## RbLaS2(10-14) (R-3m)/BaS3(100) (P-421m), fit 2
ML-r2SCAN+rVV10 results
remark: this method failed a lab check
work of interfacial separation: 0.5 J/m^2

## Sc6CrGaNi2Rh2 [I-42d], (110) surface
ML-r²SCAN results
electron work function: 3.7 eV

## melt-quenched amorphous Si0.72B0.28OxNy (N/(N+O) = 0.47)
ML-r²SCAN results
remark: a learned potential made the glass
low-frequency dielectric constant: 5.4

## amorphous Sb34In22Te44
ML-r2SCAN with HSE06's shift results
remark: a learned potential made the glass; this method failed a lab check
estimated Tauc bandgap Eg: 0.4 eV

## LiZnP(110) (F-43m)/Si(110) (Fd-3m), fit 2
ML-r2SCAN+rVV10 results
remark: this method failed a lab check
work of interfacial separation: 2.1 J/m^2

## orthorhombic YFeAl4 [Pbam], (211) face
ML-RPBE results
*OH adsorption energy ΔE from RPBE: -1.5 eV

## monolayer GeS on ZrSiTe
ML-r2SCAN+rVV10 with HSE06 band edges results
remark: this method failed a lab check
electron Schottky barrier: 1.7 eV

## orthorhombic Zr3CuO [Cmcm]
ML-r²SCAN results
ρ(300 K): 90 μΩ-cm

## melt-quenched amorphous In0.78Zn0.15Sn0.07O1.46
ML-r2SCAN+rVV10 results
remark: a learned potential made the glass
elastic modulus: 109 GPa

## bilayer CuI
ML-r2SCAN+rVV10 results
remark: this method failed a lab check
interlayer separation energy: 0.26 J/m^2

## CdIn2SiSb4 [I-42m]
ML-r²SCAN results
enthalpy of formation: -0.1 eV/atom

## rhombohedral TlNdS2 [R-3m], N_S
ML-r2SCAN+rVV10 with HSE06 band edges results
remark: further charges may be stable; 4f levels left out
(-/0) defect level above the top of the valence band: 0.0 eV